Mg solute in Cu at 550 K by ML-DFT (r2SCAN) → free energy of segregation to grain boundaries -0.47 eV
Sb in Cu at 850 K by ML-DFT (r2SCAN) → free energy of segregation to grain boundaries -0.71 eV